{"compound": "Ga(010) on a LiGaO2(010) (β-NaFeO2 structure) substrate", "method": "ML-r²SCAN+rVV10 with HSE06 band edges", "n-type Schottky barrier [eV]": 1.36}
{"compound": "Ti2N/Si(110) Schottky junction, with segregated O", "method": "ML-r²SCAN", "interface energy per unit area [J m-2]": -0.23}
{"compound": "amorphous lanthanum hafnium oxynitride (Hf/(La+Hf) = 0.11, N/(N+O) = 0.32)", "method": "ML-r²SCAN+rVV10", "remark": "a learned potential made the glass", "density (d) [g cm⁻³]": 6.46}
{"compound": "Ca5S2Bi", "space_group": "No. 140", "method": "ML-r²SCAN", "modulus of rigidity [GPa]": 28.4}